# Output of a DFT surrogate for known or invented materials (not first-principles results)

* a-In<sub>16.2</sub>Pb<sub>9.7</sub>La<sub>7.7</sub>Si<sub>6.9</sub>O<sub>59.4</sub>: ML-r²SCAN+rVV10 (remark: a learned potential made the glass) average bond distance 2.224 angstrom
* amorphous Si86Zr14 oxynitride with 42% N: ML-r²SCAN+rVV10 (remark: a learned potential made the glass) average bond distance 1.766 angstrom
* a-FeTeS (atomic ratio Fe:Te:S = 6:12:82): ML-r²SCAN+rVV10 (remark: a learned potential made the glass) average bond distance 2.218 angstrom
* amorphous Zr45N37H11B7 at 2.413 g/cm³: ML-r²SCAN+rVV10 (remark: a learned potential made the glass) average bond distance 2.173 angstrom
* GaGe metallic glass (atomic ratio Ga:Ge = 74:26): ML-r²SCAN+rVV10 (remark: a learned potential made the glass) average bond distance 2.585 angstrom
* amorphous Sb39Si36In25 oxide: ML-r²SCAN+rVV10 (remark: a learned potential made the glass) average bond distance 1.926 angstrom
* a-Ge<sub>17.4</sub>Si<sub>5.8</sub>Zr<sub>5.8</sub>B<sub>5.1</sub>O<sub>65.8</sub>: ML-r²SCAN+rVV10 (remark: a learned potential made the glass) average bond distance 1.768 angstrom
* amorphous Sb16Se55S29: ML-r²SCAN+rVV10 (remark: a learned potential made the glass) average bond distance 2.417 angstrom
* a-GeAsTeSe (atomic ratio Ge:As:Te:Se = 41:21:26:12): ML-r²SCAN+rVV10 (remark: a learned potential made the glass) average bond distance 2.560 angstrom
* amorphous C62Ti20Si10O8 at 2.124 g/cm³: ML-r²SCAN+rVV10 (remark: a learned potential made the glass) average bond distance 1.759 angstrom
* amorphous Ge57In13Se30: ML-r²SCAN+rVV10 (remark: a learned potential made the glass) average bond distance 2.550 angstrom
* a-Hf<sub>16.9</sub>Sc<sub>15.8</sub>Mg<sub>4.9</sub>O<sub>62.4</sub>: ML-r²SCAN+rVV10 (remark: a learned potential made the glass) average bond distance 2.097 angstrom
* a-Hf<sub>22</sub>Ti<sub>11.3</sub>O<sub>66.7</sub>: ML-r²SCAN+rVV10 (remark: a learned potential made the glass) average bond distance 2.056 angstrom
* amorphous Co74Fe19Hf7: ML-r2SCAN (remark: a learned potential made the glass) average bond distance 2.573 angstrom
* a-SnSbSe (atomic ratio Sn:Sb:Se = 24:27:49): ML-r²SCAN+rVV10 (remark: a learned potential made the glass) average bond distance 2.732 angstrom
* amorphous Ti57Si26Cu17: ML-r2SCAN (remark: a learned potential made the glass) average bond distance 2.777 angstrom
* a-Ge<sub>12.7</sub>Ti<sub>11.7</sub>Si<sub>9</sub>O<sub>66.7</sub>: ML-r²SCAN+rVV10 (remark: a learned potential made the glass) average bond distance 1.756 angstrom
* a-SiAsSe (atomic ratio Si:As:Se = 4:11:85): ML-r²SCAN+rVV10 (remark: a learned potential made the glass) average bond distance 2.369 angstrom
* a-Hf<sub>31</sub>Ti<sub>3.8</sub>O<sub>56</sub>N<sub>9.1</sub>: ML-r²SCAN+rVV10 (remark: a learned potential made the glass) average bond distance 2.104 angstrom
* ZrAlFe metallic glass (atomic ratio Zr:Al:Fe = 54:28:18): ML-r2SCAN (remark: a learned potential made the glass) average bond distance 3.005 angstrom
* CoGaB metallic glass (atomic ratio Co:Ga:B = 81:4:15): ML-r2SCAN (remark: a learned potential made the glass) average bond distance 2.435 angstrom
* CoLiSi metallic glass (atomic ratio Co:Li:Si = 62:23:15): ML-r2SCAN (remark: a learned potential made the glass) average bond distance 2.561 angstrom
* a-Sn<sub>20.8</sub>In<sub>15.1</sub>O<sub>64.2</sub>: ML-r²SCAN+rVV10 (remark: a learned potential made the glass) average bond distance 2.105 angstrom
* amorphous La59Hf17Al14Si10 oxynitride with 42% N: ML-r²SCAN+rVV10 (remark: a learned potential made the glass) average bond distance 2.323 angstrom